Estimates, from a fitted model

Table. ML-estimated thermal conductivity k [W/(cm K)].
Gd2Hf2Te7 0.008
HfTe 0.050
Ag2Se5 0.0051
CaRe3Te7Cl9 0.010
Tm3AsO7 0.021
RbLaTi2O6 0.021
CuCr0.4Sn1.6S4 0.011
CaSe3 0.013
Sr4GdB3S10 0.009
Rb4Bi2S5 0.0063
Zn3HI7 0.009
Ni2Sn 0.30
W0.6Pd0.4 0.35
Tl0.6Cs0.4AgTe 0.0026
Cs3Er2I6Br3 (P-3m1) 0.0041
CdSnN2 0.29
Fe2AlSb3 (I-4m2) 0.10
FeTe0.8S0.2 0.022
KGaTe2 0.013
K3LiMo2H12O14 0.011
Sc0.21Yb1.79Si2O7 0.042
Ca0.99Mg0.01CO3 0.023
W2CaF2 0.054
VZnBi 0.035